Cu2ZnGeTe3S [Cm], Zn vacancy
functional: ML-r2SCAN+rVV10 with HSE06 band edges
remark: further charges may be stable
charge-state transition level (0/-) referenced to the VBM: 0.0 eV

FeP₃O₉ [R-3], (21-31)-oriented surface, from the bulk band edges
functional: ML-HSE
ionization energy: 9.9 eV